Output of a DFT surrogate

Compound; Space group; Case; Theory; Remark; Result
Mg2SeS(102) slab; #122; from the bulk band edges; ML-r²SCAN; -; valence band maximum below the vacuum level 6.6 eV
non-crystalline In0.12Sb0.05Te0.83; -; -; ML-r2SCAN+rVV10; a learned potential made the glass; gravimetric density 5.8 g/cm³